Surrogate-model predictions

We ran ML-estimated r2SCAN+rVV10 on the P42/nmc Nb4O5(100)/P-6m2 GaSe(0001) interface (remark: this method failed a lab check: work of separation) and found that its work of separation is 0.72 J/m². We ran ML-estimated r2SCAN+rVV10 on the CoAl(110)/YVO4(100) (zircon type) interface (remark: this method failed a lab check: a work of adhesion's change between two substrates) and found that its work of separation is 1 J/m². We ran ML-estimated r2SCAN+rVV10 on the Im-3m Mo(100)/P6/mmm NbAu2(11-20) interface and found that its work of separation is 4.19 J/m². When the Pm-3m Sc3InN(110)/P63/mmc Zn(0001) interface is calculated with ML-estimated r2SCAN+rVV10, the work of separation is 1.86 J/m². We ran ML-estimated r2SCAN+rVV10 on the P41212 TeO2(110)/R-3m SrCN2(11-20) interface and found that its work of separation is 0.97 J/m². We ran ML-estimated r2SCAN+rVV10 on the P6/mmm YSi2(10-10)/P-43m Cu3TaSe4(100) interface (remark: this method failed a lab check: work of separation) and found that its work of separation is 1.01 J/m². When Pnma NiSi(011) on R-3m RbTmS2(10-11) is calculated with ML-estimated r2SCAN+rVV10 (remark: this method failed a lab check: work of separation), the work of separation is 1.01 J/m². We ran ML-estimated r2SCAN+rVV10 on the Pd(001)/NiSi2(110) (fluorite type) interface (remark: this method has passed no lab check, and failed one on pairs that react) and found that its work of separation is 4.12 J/m². We ran ML-estimated r2SCAN+rVV10 on the C2/m CuAl(10-1)/Cmcm ZrSi(111) interface and found that its work of separation is 2.51 J/m². When the I-42m Cu2ZnSiTe4(001)/I-42d AgGaSe2(101) interface is calculated with ML-estimated r2SCAN+rVV10, the work of separation is 0.47 J/m². We ran ML-estimated r2SCAN+rVV10 on the R-3m AgScO2(11-20)/Immm Rb2PtS2(011) interface and found that its work of separation is 0.56 J/m². When Im-3m W(110) on Pbcn V2C(010) is calculated with ML-estimated r2SCAN+rVV10, the work of separation is 5.23 J/m². We ran ML-estimated r2SCAN+rVV10 on the P4/nmm SnO(001)/F-43m TiPtGe(100) interface and found that its work of separation is 1.19 J/m². We ran ML-estimated r2SCAN+rVV10 on the R3m Ga3PO7(11-20)/Fm-3m Rb2PtCl6(100) interface and found that its work of separation is 0.45 J/m². We ran ML-estimated r2SCAN+rVV10 on the I41md TaAs(103)/Pm-3m LaMg(110) interface and found that its work of separation is 2.26 J/m². When the Fd-3m MgCu2(110)/P3121 GaAsO4(01-12) interface is calculated with ML-estimated r2SCAN+rVV10 (remark: this method failed a lab check: work of separation), the work of separation is 1.91 J/m². We ran ML-estimated r2SCAN+rVV10 on the Al(111)/TiC(001) (rock salt type) interface (remark: this method has passed no lab check, and failed one on pairs that react) and found that its work of separation is 2.04 J/m². We ran ML-estimated r2SCAN+rVV10 on the P-3m1 PtTe2(0001)/R-3m As(0001) interface and found that its work of separation is 0.35 J/m². We ran ML-estimated r2SCAN+rVV10 on Pm-3n Nb3Ge(100) on Cmc21 WP2(010) and found that its work of separation is 3.62 J/m². We ran ML-estimated r2SCAN+rVV10 on the Ru(0001)/BN(110) (zinc blende structure) interface (remark: this method failed its lab check) and found that its work of separation is 2.07 J/m². When Os(0001) on HfC(001) (rock salt structure) is calculated with ML-estimated r2SCAN+rVV10 (remark: this method has passed no lab check, and failed one on pairs that react), the work of separation is 3.42 J/m². We ran ML-estimated r2SCAN+rVV10 on P63/mcm Ti5Si3(10-11) on Fdd2 Ag2O3(110) (remark: this method failed a lab check: work of separation) and found that its work of separation is 8.27 J/m². We ran ML-estimated r2SCAN+rVV10 on the Fdd2 PtF4(010)/P2/c InNbO4(010) interface and found that its work of separation is 1.02 J/m². We ran ML-estimated r2SCAN+rVV10 on the Pm-3m NdHg(100)/Fm-3m MgO(100) interface (remark: this method failed a lab check: work of separation) and found that its work of separation is 0.77 J/m². When the I4/mmm MoSi2(101)/P4/mmm BaNb4O6(001) interface is calculated with ML-estimated r2SCAN+rVV10, the work of separation is 1.52 J/m². We ran ML-estimated r2SCAN+rVV10 on the Fm-3m SnTe(110)/F-43m SiGe(110) interface and found that its work of separation is 1.01 J/m². When the Fd-3m LiGa(110)/Im-3m Li(111) interface is calculated with ML-estimated r2SCAN+rVV10, the work of separation is 1.27 J/m². We ran ML-estimated r2SCAN+rVV10 on the Fm-3m Rh2P(100)/Fdd2 Y3Ge5(011) interface and found that its work of separation is 4.34 J/m². We ran ML-estimated r2SCAN+rVV10 on the Mg(0001)/ScPO4(100) (zircon type) interface (remark: this method failed a lab check: a work of adhesion's change between two substrates) and found that its work of separation is 0.63 J/m². When the Pm-3m YB6(110)/P-3m1 ZrTe2(0001) interface is calculated with ML-estimated r2SCAN+rVV10, the work of separation is 0.77 J/m². We ran ML-estimated r2SCAN+rVV10 on the Pnnm CaCl2(110)/P63/m LaBr3(10-10) interface and found that its work of separation is 0.32 J/m². When P63/mmc V2AlC(0001) on Fm-3m Ir(100) is calculated with ML-estimated r2SCAN+rVV10, the work of separation is 6.76 J/m².